{"formula": "Ca3AsN", "sg": "Pnma", "case": "neutral N vacancy, N-rich", "xc": "ML-r2SCAN", "defect formation enthalpy ΔH_f [eV]": 3.71}
{"formula": "Zn3PdLa2", "sg": "R-3m", "xc": "ML-r2SCAN", "enthalpy of formation [eV per atom]": -0.48}
{"formula": "ZnMgCaAs2", "sg": "P3m1", "case": "temperature: 300", "xc": "ML-r2SCAN+rVV10", "isotopically pure average lattice thermal conductivity at room temperature (r2SCAN, BTE) [W m⁻¹ K⁻¹]": 4.5}
{"formula": "melt-quenched amorphous La27.5Si6.2Al5O61.2", "xc": "an ML model of a learned potential", "density (d) [g/cm3]": 5.37}
{"formula": "ScRhIrZn", "sg": "F-43m", "xc": "ML-r2SCAN", "ħω_p [eV]": 5.80}
{"formula": "Zn5Y2Si", "sg": "Cmcm", "case": "(1 5 0) surface plane", "xc": "ML-r2SCAN", "work function φ [eV]": 3.82}
{"formula": "Zr2Cs2O5", "sg": "P2_1", "xc": "ML-HSE06 with spin-orbit coupling where it matters, over all directions", "effective mass of electrons [mₑ]": 0.86}
{"formula": "PuCaLi2F8", "sg": "I-4", "xc": "ML-r2SCAN", "effective mass of electrons [mₑ]": 40}
{"formula": "AlGdO4", "sg": "Pmm2", "xc": "ML-r2SCAN and HSE06", "clamped-ion dielectric permittivity ε(∞)": 3.55}
{"formula": "Ba0.5Pb0.5Hf0.5Sn0.5O3/Ba0.5Ca0.5HfO3 on SrSn0.5Ti0.5O3(001)", "xc": "an ML model of a dielectric-dependent hybrid + spin-orbit coupling", "remark": "this method failed a lab check", "band offset CBM(Ba0.5Ca0.5HfO3) − CBM(Ba0.5Pb0.5Hf0.5Sn0.5O3) [eV]": 0.97}
{"formula": "CdSiAsP", "sg": "I2_12_12_1", "case": "H_{i} center", "xc": "an ML model of the study of a defect (r2SCAN, against HSE06's band edges)", "remark": "further charges may be stable", "E_f(defect) at E_F = (E_V + E_C)/2 for the most favorable chemical potentials [eV]": 1.56}
{"formula": "ZnSrBr4", "sg": "I4_1/a", "case": "Sr/Zn site exchange, charge: 0", "xc": "ML-r2SCAN", "E_f (close antisite pair) [eV]": 1.90}